Rough figures, taken from calculations and perturbed at random.

Method: approximate DFT-HSE06; property: transition level ε(3-/4-) measured from the VBM; structure: a defect pair of a N vacancy and a Si vacancy (V_{N}–V_{Si}) in β-Si3N4 (P6_3/m, #176) (remark: v_N–v_Si(-4) may not be converged; at or just beyond a band edge in HSE06); value: 5.5 eV.
Checked the approximate PBE0 association energy (Li_{Zn}′ + Zn_{Ga}′ -> (Li_{Zn}-Zn_{Ga})′′, positive means attraction) for a defect pair of Li incorporated on the Zn sublattice and a Zn-on-Ga antisite defect (Li_{Zn}–Zn_{Ga}) in InGaZnO4 (indium gallium zinc oxide) (P2/m, #10, ordered mixed crystal) and got about -0.51 eV.
Turning to P for Si in plane 3 (site 1, with 4 Si as neighbours) at a contact of amorphous Ti0.33Si0.67 on Si, sample 4, the approximate r²SCAN (Ansatz, unrelaxed, k points: 4) electron injection barrier shift amounts to -0.83 eV.
Approximate DFT-r2SCAN | Cu alloyed with H (T = 850 K) | ΔG_seg (bulk → GB) | about -0.22 eV
Q: What is the approximate DFT-HSE06 metastable transition level ε(2-/3-) measured from the VBM for an O-on-N antisite defect (O_{N}) in sinoite (Si2N2O) (remark: some electrons of O_N(-3) may be the host's own)? A: about 6.6 eV.
Note that the approximate PBE0 association energy (N_{O}^••• + Y_{La}^× -> (N_{O}-Y_{La})^•••, positive means attraction) for a defect pair of N incorporated on the O sublattice and Y incorporated on the La sublattice (N_{O}–Y_{La}) in A-La2O3 (remark: the host may rearrange around N_O–Y_La(+3); the host may rearrange around N_O(+3); N_O(+3) may not be converged) is about 0.7 eV.
